ML estimates for possibly hypothetical materials (not simulated directly)

* Y<sub>2</sub>Au/4H-SiC (0001) stack: ML-r2SCAN with HSE06 band edges (remark: this method failed a lab check) electron barrier 1.21 eV
* Bi<sub>3</sub>Te<sub>2</sub>S<sub>2</sub>Br (space group C2/m, monoclinic): ML-r2SCAN+rVV10 hole mass 0.61 m_e
* TiSe<sub>2</sub>/1L-GaS: ML-r2SCAN+rVV10 with HSE06 band edges (remark: this method failed a lab check) electron barrier 1.86 eV
* CeSc3Cs3Se8 (space group No. 166): ML-r2SCAN+rVV10 hole mass 0.97 m_e
* AlSb<sub>0.75</sub>As<sub>0.25</sub>/In<sub>0.4375</sub>Al<sub>0.5625</sub>As<sub>0.25</sub>Sb<sub>0.75</sub> interface (substrate: Al<sub>0.125</sub>Ga<sub>0.875</sub>Sb(001)): ML-HSE06+SOC (remark: this method failed a lab check) electron barrier from the first layer into the second -0.09 eV
* Cs2PdNp3O12 (space group P212121): ML-DFT-r2SCAN mean electron mass 6.1 m_e
* Cd<sub>2</sub>GeSiP<sub>4</sub> (space group I-4, tetragonal), Al-on-Si substitution: ML-r2SCAN with HSE06 band edges (remark: further charges may be stable) transition level above valence band (0/-1) 0.04 eV
* Re (0001)–rock salt-type LiCl (110) interface: ML-r2SCAN+rVV10 with HSE06 band edges electron barrier 3.65 eV
* K<sub>3</sub>CaLa<sub>3</sub>P<sub>6</sub>S<sub>19</sub> (space group P2<sub>1</sub>/c, monoclinic): ML-DFT-r2SCAN electronic permittivity 4.63
* In<sub>0.1875</sub>Al<sub>0.6875</sub>Ga<sub>0.125</sub>N/In<sub>0.1875</sub>Al<sub>0.5</sub>Ga<sub>0.3125</sub>N interface (substrate: GaN(0001)): ML-HSE06+SOC (remark: this method failed a lab check) hole barrier from the first layer into the second -0.15 eV
* LiAl(PO4)(OH) (space group P-1): ML-DFT-r2SCAN hole mass 3.8 m_e
* Sn (100)–antifluorite-type Na<sub>2</sub>O (111) interface: ML-r2SCAN+rVV10 with HSE06 band edges electron barrier 2.13 eV
* MnGePtRh<sub>2</sub>O<sub>8</sub> (space group C2/m, monoclinic), (10-1) face, from the bulk band edges: ML-DFT-r2SCAN ionization energy 5.38 eV
* Ge<sub>4</sub>Te<sub>3</sub>S (space group P2/c, monoclinic), vacancy-mediated Ge self-diffusion, ion charge: 1, path: the easiest: ML-HSE06 on a learned potential's paths migration barrier 1.15 eV
* Ac<sub>3</sub>U<sub>2</sub>O<sub>10</sub> (space group C2/m, monoclinic): ML-DFT-HSE06 predicted band gap 1.69 eV
* Al2LuYC2O2 (space group R-3m, No. 166), (01-12)-oriented surface: ML-DFT-r2SCAN ionization energy 3.50 eV
* Ba<sub>3</sub>Hf<sub>2</sub>O<sub>7</sub> (space group I4/mmm, tetragonal): ML-r2SCAN+U (remark: without LO-TO splitting) top optical phonon 669 cm-1
* non-crystalline Ta-Hf-Y-O (cation ratio Ta:Hf:Y = 57:33:10): ML-r2SCAN+rVV10 (remark: a learned potential made the glass) Young's modulus 110 GPa
* YCu<sub>6</sub>Co<sub>4</sub> (space group P-6m2, hexagonal): ML-DFT-r2SCAN plasma frequency 3.90 eV
* non-crystalline Al<sub>20</sub>Si<sub>9.3</sub>Mg<sub>7.6</sub>Ca<sub>5.5</sub>O<sub>48.9</sub>N<sub>8.6</sub>: ML-r2SCAN+rVV10 (remark: a learned potential made the glass) density 2.93 g/cm³
* Re<sub>3</sub>W<sub>2</sub>N (space group P4<sub>1</sub>32, cubic), (100) face: ML-DFT-r2SCAN work function 4.61 eV
* DyNa4K3F10 (space group No. 1): ML-r2SCAN+rVV10 energy of formation -3.36 eV/atom
* K<sub>2</sub>EuSiO<sub>4</sub> (space group P3<sub>1</sub>21, trigonal): ML-DFT-r2SCAN predicted band gap 0.38 eV
* YCoGe (space group P4/nmm, tetragonal), Co–Y antisite pair, charge: 0: ML-DFT-r2SCAN energy to exchange two nearby atoms 4.09 eV
* IrSi<sub>3</sub>As<sub>3</sub> (space group Pmn2<sub>1</sub>, orthorhombic): ML-r2SCAN+D4 predicted band gap 0.90 eV
* Ba<sub>2</sub>LaZn<sub>4</sub>Pd<sub>6</sub>Pt<sub>10</sub> (space group Cm, monoclinic): ML-DFT-r2SCAN energy of formation -0.60 eV/atom
* Mn<sub>4</sub>Co<sub>2</sub>AlSi (space group R-3m, rhombohedral), Mn–Co antisite pair, charge: 0: ML-DFT-r2SCAN energy to exchange two nearby atoms 0.08 eV
* Pd<sub>6</sub>TeSe<sub>2</sub> (space group P4/mbm, tetragonal): ML-DFT-r2SCAN shear modulus 21.4 GPa
* Ra<sub>3</sub>Sr<sub>2</sub>CaMg<sub>3</sub>Sb<sub>3</sub>P<sub>3</sub> (space group Cmc2<sub>1</sub>, orthorhombic): ML-r2SCAN and r2SCAN+rVV10 static permittivity 15.9
* CuGa<sub>6</sub>AsS<sub>5</sub> (space group C2, monoclinic): ML-DFT-r2SCAN mean electron mass 0.197 m_e
* CaBa15O16 (space group Cmmm): ML-r2SCAN, quasi-harmonic to first order mean linear thermal expansion at 300 K by r2SCAN 15.8 10⁻⁶/K
* Sr<sub>2</sub>SnGeTe<sub>4</sub> (space group P-1, triclinic), (013) face: ML-DFT-r2SCAN ionization energy 4.49 eV